Machine-learning estimates, not calculations

- ZnSe (111)B (F-43m) with a Ba2NF (0001) (R-3m) overlayer: ML-r2SCAN+rVV10 ideal work of separation (W_sep) 0.71 J/m²